Surrogate-model predictions for known or invented materials:

tetragonal Ra3Al2O6 in No. 139; ML-DFT-r2SCAN; estimated least direct gap with spin-orbit coupling 2.01 eV
orthorhombic Mg4Te3S in No. 31; ML-GW (G0W0 from r2SCAN); estimated least direct gap with spin-orbit coupling 4.04 eV
orthorhombic Ba2LuTaN4 in No. 31; ML-DFT-HSE06; estimated least direct gap with spin-orbit coupling 2.60 eV
monoclinic Cs6Rb3Ca2Tl3Br16 in No. 9; ML-r2SCAN+rVV10; estimated least direct gap with spin-orbit coupling 3.77 eV
triclinic Ra14La7Pa7Fe2O45 in No. 1; ML-DFT-HSE06; estimated least direct gap with spin-orbit coupling 3.71 eV
SrPdTeO6 in P312; ML-DFT-HSE06; estimated least direct gap with spin-orbit coupling 3.53 eV
LiAsSeS in Pm; ML-DFT-HSE06; estimated least direct gap with spin-orbit coupling 0.56 eV
tetragonal RbLaS4 in No. 125; ML-DFT-HSE06; estimated least direct gap with spin-orbit coupling 2.75 eV
TcPO2F8 in P21/c; ML-r2SCAN+rVV10; estimated least direct gap with spin-orbit coupling 2.69 eV
triclinic Na2H4Te2O7 in No. 2; ML-DFT-r2SCAN; estimated least direct gap with spin-orbit coupling 4.28 eV
trigonal VMoTeSe3 in No. 156; ML-DFT-HSE06; estimated least direct gap with spin-orbit coupling 0.64 eV
monoclinic Rb4Tl2Sn6S9 in No. 15; ML-DFT-HSE06; estimated least direct gap with spin-orbit coupling 1.97 eV